compound & symmetry & system & functional & remark & result \\
\hline
Ge(TeO$_{3}$)$_{2}$ & #14 & substitutional I on the Te site (I$_\text{Te}$) & ML-hybrid DFT (HSE06) & further charges may be stable & ε(1+/0) − E$_{v}$ 2.73 eV \\
Ge (germanium) & #141 & dilute limit of Sb doping & ML-DFT (r2SCAN) & - & E$_{sol}$ relative to the pure solute element 0.55 eV \\
NiGe on a 4H-SiC(0001) substrate & - & - & ML-r2SCAN with HSE06 band edges & this method failed a lab check & n-type Schottky barrier 1.45 eV \\
(02-21) SbSiTe4 surface & P3 & - & ML-r2SCAN+rVV10 & - & WF 4.93 eV \\
Cu2HfTe3 & C2/m & I on Te's site, in the growth that favours it most & ML-r2SCAN with HSE06 band edges & further charges may be stable & formation energy with the Fermi level at midgap 1.09 eV \\
RbSbO$_{3}$ & #34 & - & ML-DFT (r2SCAN) & - & static ε$_{r}$ 9.0 \\
Ca$_{3}$Mn$_{3}$O$_{5}$(10$\bar{1}$) slab & #2 & from the bulk band edges & ML-DFT (r2SCAN) & - & IP 2.86 eV \\
RbSrAu$_{3}$ & #63 & - & ML-DFT (r2SCAN) & - & estimated band gap 0.00 eV \\
Fe$_{6}$AlGe & #65 & neutral vacant Ge site (Va$_\text{Ge}$), Ge-rich regime & ML-DFT (r2SCAN) & - & defect formation enthalpy ΔH$_{f}$ 2.24 eV \\
InAs/AlSb$_{0.375}$As$_{0.625}$, pseudomorphic on GaAs(001) & - & - & ML-HSE06+SOC & this method failed a lab check & CBM of AlAs$_{0.625}$Sb$_{0.375}$ relative to InAs 0.71 eV \\
MgCd2ZnSb4 & Pc & Eu on Sb's site & ML-r2SCAN with HSE06 band edges & further charges may be stable & ε(0/1−) − E$_{v}$ 0.17 eV \\
Sr$_{12}$Hf$_{6}$Zr$_{5}$TiO$_{36}$ & #15 & - & ML-DFT (r2SCAN) & - & ion-clamped dielectric constant 4.27 \\
a-Hf-La-O-N (cation ratio Hf:La = 70:30, N/(N+O) = 0.35) & - & - & ML-r2SCAN with HSE06's shift & a learned potential made the glass; this method failed a lab check & estimated Tauc band gap 3.48 eV \\
Ge/Si$_{0.4375}$Ge$_{0.5}$Sn$_{0.0625}$, pseudomorphic on GaAs(001) & - & - & ML-HSE06+SOC & this method failed a lab check & CBM of Si$_{0.4375}$Ge$_{0.5}$Sn$_{0.0625}$ relative to Ge -0.12 eV \\
RuGa$_{2}$ & #70 & substitutional Sn on the Ga site (Sn$_\text{Ga}$), under the most favorable growth conditions for the defect & ML-r2SCAN with HSE06 band edges & further charges may be stable & formation energy with the Fermi level at midgap 0.96 eV \\
orthorhombic BiTi$_{8}$O$_{7}$(010)/orthorhombic Na$_{2}$PtO$_{2}$(001) interface & - & - & ML-r2SCAN+rVV10 with HSE06 band edges & this method failed a lab check & n-type Schottky barrier 1.10 eV \\
Sn$_{4}$Se$_{3}$S$_{5}$ & #72 & - & ML-DFT (r2SCAN) & - & static ε$_{r}$ 12.4 \\
Hf$_{6}$ScSn$_{2}$O$_{2}$ & #19 & - & ML-DFT (r2SCAN) & - & estimated band gap 0.00 eV \\
MgHg3W4O16 & F-43m & - & ML-DFT (r2SCAN) & without LO-TO splitting & ω$_{max}$(Γ) 946 cm⁻¹ \\
a-Ti–Ge–As–Se (28 at.% Ti, 8 at.% Ge, 37 at.% As and 27 at.% Se) & - & - & ML-DFT (r2SCAN) & a learned potential made the glass & ε$_{s}$ 19.5 \\
Li3CeU2Se6 & C2/m & - & ML-r2SCAN and PBEsol+U & - & static ε$_{r}$ 24.2 \\
PtGe2 & Cmce & - & ML-hybrid DFT (HSE06) & - & estimated band gap 0.00 eV \\
W$_{2}$NiPt$_{8}$ & #71 & - & ML-DFT (r2SCAN) & - & enthalpy of formation -0.23 eV atom⁻¹ \\
BaMn2V2O8 & I41/acd & - & ML-r2SCAN+U & without LO-TO splitting & ω$_{max}$(Γ) 896 cm⁻¹ \\